Rough figures, taken from calculations and perturbed at random.

If you need the migration barrier ΔE_m in all three dimensions (upper limit) for vacancy-assisted diffusion of substitutional hafnium on zirconium sites in monoclinic ZrO2 (P2_1/c, 4- charge state), approximate r2SCAN meta-GGA gives about 3.5 eV.
Approximate r²SCAN+rVV10 with HSE06 band edges puts the valence-band edge of SnS2 above that of TeO2 for monolayer TeO2 stacked on monolayer SnS2 (remark: this method failed a lab check: barrier for holes) at -0.8 eV.
The binding energy (> 0 is attractive) for O_C^{•} + Va_C^{×} ⇌ (O_C-Va_C)^{•} for a defect pair of oxygen at the carbon position and a vacant carbon site in 3C-SiC, according to approximate r2SCAN meta-GGA, is about 1.6 eV.
Property: segregation energy per defect; system: the Σ = 11 (113) boundary in copper with oxygen segregated to the large-volume substitutional site in a supercell 4 times the base cell; approximate r2SCAN meta-GGA value: about 0.08 eV.
Applied to O on N's site next to Si on Al's site in wurtzite AlN (P63mc), approximate HSE06 hybrid DFT gives the metastable trap level E_t − E_v (0/+1) as 3.4 eV.
Within the approximate r²SCAN+rVV10 approximation, the work of interfacial separation for Cu2CdGeTe4(001) (I-42m) covered by SnF4(001) (I4/mmm) takes the value about 0.10 J/m^2.
Turning to monolayer HfSSe stacked on monolayer MoS2, the approximate r²SCAN+rVV10 with HSE06 band edges conduction-band edge of HfSSe above that of MoS2 amounts to -0.75 eV.
